These calculated values have been blurred a little, so none is exact.

The approximate r2SCAN+rVV10 with HSE06 band edges functional places the conduction band lineup (ZnGeN$_2$ measured from SiC) for the orthorhombic ZnGeN$_2$ (100)/6H SiC (0001)B interface at about -0.10 eV.
As for Pm-3m TlCl(110) on R-3m Bi2Te3(0001), the conduction band lineup (TlCl measured from Bi$_2$Te$_3$) with approximate r2SCAN+rVV10 with HSE06 band edges comes out at about 1.7 eV.
With the approximate r2SCAN+rVV10 with HSE06 band edges functional, the conduction band lineup (Cu$_2$HgSiSe$_4$ measured from CuGaSe$_2$) for the wurtz-stannite Cu$_2$HgSiSe$_4$ (010)/tetragonal CuGaSe$_2$ (101) interface works out to about -0.81 eV.
Going by approximate r2SCAN+rVV10 with HSE06 band edges, the conduction band lineup (GeTe measured from BeO) for the cubic GeTe (100)/hexagonal BeO (10$\bar{1}$0) interface should be about -4.85 eV.
Note that the approximate r2SCAN+rVV10 with HSE06 band edges conduction band lineup (La$_2$Si$_2$O$_7$ measured from LaNbO$_4$) for the monoclinic La$_2$Si$_2$O$_7$ (011)/monoclinic LaNbO$_4$ (010) interface is 2.7 eV.
Using approximate r2SCAN+rVV10 with HSE06 band edges, we find that the conduction band lineup (GaAs measured from AlAs) for the cubic GaAs (110)/cubic AlAs (110) interface is about 0.12 eV.
As for the hexagonal MoS$_2$ (0001)/orthorhombic Si$_2$N$_2$O (100) interface, the conduction band lineup (MoS$_2$ measured from Si$_2$N$_2$O) with approximate r2SCAN+rVV10 with HSE06 band edges comes out at about -1.16 eV.
The table lists the approximate r2SCAN+rVV10 with HSE06 band edges conduction band lineup (CuInO$_2$ measured from Bi$_2$MgO$_6$) for the rhombohedral CuInO$_2$ (11$\bar{2}$0)/trirutile Bi$_2$MgO$_6$ (110) interface as about 1.40 eV.
Going by approximate r2SCAN+rVV10 with HSE06 band edges, the conduction band lineup (GeS measured from LaN) for the orthorhombic GeS (100)/cubic LaN (100) interface should be about 0.67 eV.
[approximate r2SCAN+rVV10 with HSE06 band edges] The conduction band lineup (RbCaF$_3$ measured from LiCl) for the cubic RbCaF$_3$ (100)/cubic LiCl (100) interface is -1.7 eV.
When Aem2 Bi2TeO5(100) on P-43m Cu3TaSe4(110) is treated with approximate r2SCAN+rVV10 with HSE06 band edges, the conduction band lineup (Bi$_2$TeO$_5$ measured from Cu$_3$TaSe$_4$) is about -0.61 eV.
Evaluating the conduction band lineup (ZnGa$_2$Se$_4$ measured from ZnP$_2$) for the tetragonal ZnGa$_2$Se$_4$ (100)/tetragonal ZnP$_2$ (001) interface with approximate r2SCAN+rVV10 with HSE06 band edges gives about -0.57 eV.
For the hexagonal MoTe$_2$ (0001)/rhombohedral KErS$_2$ (0001) interface (remark: 4f levels left out), the conduction band lineup (MoTe$_2$ measured from KErS$_2$) at the approximate r2SCAN+rVV10 with HSE06 band edges level of theory is -2.40 eV.
